Estimates for ideal, clean interfaces

ML-r2SCAN+rVV10 gives cubic TlBr(100) deposited on tetragonal AgAlSe2(101) a work of separation of 0.39 J/m².
ML-r2SCAN+rVV10 gives cubic ZrRu(100) deposited on TiSi2(010) [Fddd] a work of separation of 4.46 J/m².